| compound | symmetry | case | method | remark | acceptor ionization energy (-/0) [eV] |
|---|---|---|---|---|---|
| Sr7HfMg7As2O21 | No. 63 | O_i | ML-r2SCAN with HSE06 band edges | further charges may be stable | 2.6 |
| Sr3Al3Ge2SbO14 | No. 150 | Li_Sr | ML-DD-RSH-CAM | further charges may be stable | 2.6 |
| CaGeSiO5 | No. 15 | Cr_Ca | ML-r2SCAN with HSE06 band edges | further charges may be stable | 5.4 |
| ScVO4 | I41/amd | V on Sc's site | ML-DD-RSH-CAM | further charges may be stable | 4.0 |
| CuAlZrS3 | No. 63 | V_Zr | ML-r2SCAN with HSE06 band edges | further charges may be stable | 0.1 |
| K2LiInAs2 | No. 64 | Mg_In | ML-hybrid DFT (HSE06) | further charges may be stable | 0.1 |
| ScSiSe3 | No. 148 | Sb_Se | ML-r2SCAN+rVV10 with HSE06 band edges | further charges may be stable | 1.3 |
| stillwellite-type BaBPO5 | - | Be_B | ML-r2SCAN with HSE06 band edges | further charges may be stable | 1.8 |
| SrCl6F2 | No. 186 | Sr_Cl | ML-r2SCAN with HSE06 band edges | further charges may be stable | 2.6 |
| MgTe | No. 194 | Cr_Mg | ML-r2SCAN+rVV10 with HSE06 band edges | further charges may be stable | 1.2 |
| InLu3P4 | No. 215 | V_P | ML-DD-RSH-CAM | further charges may be stable | 1.6 |
| Cs4Zr2SiGe3O14 | No. 1 | V_O | ML-r2SCAN with HSE06 band edges | further charges may be stable | 5.2 |
| In2Se2S | No. 109 | Cr_In | ML-r2SCAN+rVV10 with HSE06 band edges | further charges may be stable | 1.6 |
| ScSiTe3 | No. 162 | N_Te | ML-hybrid DFT (HSE06) | further charges may be stable | 0.0 |
| HgS | No. 154 | Pd_Hg | ML-r2SCAN+rVV10 with HSE06 band edges | further charges may be stable | 1.5 |